Output of a DFT surrogate for real and hypothetical materials (not calculations).

BaSr3Ca4Ge4 [P-1] by ML-r2SCAN -> high-frequency dielectric constant ε∞ 13
KHg2GaTe4 [C2221] by ML-r2SCAN -> predicted bandgap 0.8 eV
tetragonal K2CaNbF8 [No. 82] by ML-r2SCAN -> me* 23 m_0
monoclinic Ag2In2SeS3 [No. 5], V_In defect by ML-r2SCAN with HSE06 band edges (remark: further charges may be stable) -> acceptor level (0/−1) above Ev 0.7 eV
orthorhombic Pr2SeO6(120) [No. 19] by ML-RPBE -> Ead of H using RPBE -0.9 eV
PbGe7O16 [Cmmm] by ML-r2SCAN -> bulk modulus K 234 GPa
Ca12Al14O33 [I-4], interstitial H by an ML model of the study of a defect (r2SCAN, against HSE06's band edges) (remark: further charges may be stable) -> defect formation energy E_f (EF at midgap, most favorable chemical potentials) 0.3 eV
fcc Ni(100) on B1 MgO(100) by ML-r2SCAN+rVV10 (remark: this method failed a lab check) -> work of separation 1.1 J/m2
cubic VRhRuAl [No. 216] by ML-HSE06 -> predicted bandgap 0.0 eV
InxAl1−xP (x = 0.0625)/In0.25Ga0.75As0.3125P0.6875 heterojunction grown on AlAs0.3125Sb0.6875(001) by ML-HSE06 + SOC (remark: this method failed a lab check) -> conduction band lineup (In0.25Ga0.75As0.3125P0.6875 measured from In0.0625Al0.9375P) 0.0 eV
monoclinic YVSbO6 [No. 15] by ML-HSE06 -> predicted bandgap 2.8 eV
Ta0.44Ti0.29Ge0.2Nb0.07Ox glass by ML-r2SCAN (remark: a learned potential made the glass) -> ε(0) 17
triclinic ZnCdSb2O5 [No. 1] by ML-r2SCAN -> high-frequency dielectric constant ε∞ 4.5
I-4 Ni3P(110) on I41/amd ScPO4(100) by ML-r2SCAN+rVV10 with HSE06 band edges (remark: this method failed a lab check) -> Schottky barrier to the conduction band 2.3 eV
KTa(PO4)2 [R-3], K and Ta on each other's sites, charge: 0 by ML-r2SCAN -> formation energy of a pair of neighbouring anti-site defects 6.0 eV
palladium, dilute Mn impurity by ML-r2SCAN -> ΔH_sol (elemental solute reference) -1.6 eV